Surrogate-model predictions

Within ML-predicted HSE06, the gallium vacancy paired with an oxygen interstitial in In0.5Ga0.5As, with In and Ga in alternate (001) planes (the real alloy is mostly random) is found to have a binding energy evaluated at the conduction band's bottom of 0.49 eV. Within estimated HSE06, Ga substituting for In and a single In vacancy side by side in zinc-blende InP is found to have a binding energy of the neutral pair of 0.1 eV. Beryllium substituting for carbon next to an extra, interstitial iron atom in 3C-SiC was studied in ML-HSE06, where its neutral complex dissociation energy equals 3.68 eV. Bi on Ge's site next to interstitial O in germanium was studied in surrogate HSE06, where its stabilization energy of the pair in Bi_Ge(+1) + O_i(0) → Bi_Ge–O_i(+1) equals 0.01 eV. A vacant O site next to an extra Ni atom between lattice sites in wurtzite BeO in P63mc was studied in ML-estimated HSE06, where its binding energy of the +1 complex equals 2.03 eV. Fe substituting for Al beside C substituting for Al in corundum (Al2O3) was studied in ML-HSE06, where its binding energy (positive if they attract) (C_Al(+2) + Fe_Al(+1) → C_Al–Fe_Al(+3)) equals 0.14 eV. Within ML-estimated HSE06, the H interstitial as a nearest neighbour of one Ga atom in an interstitial position in wurtzite GaN is found to have a Fermi-level-dependent binding energy at the conduction band's bottom of 1.77 eV. The nearest-neighbour pair of Re occupying one Al site and In substituting for La in rhombohedral LaAlO3 was studied in ML-HSE06, where its binding energy (positive if they attract) (between neutral defects) equals 0.24 eV.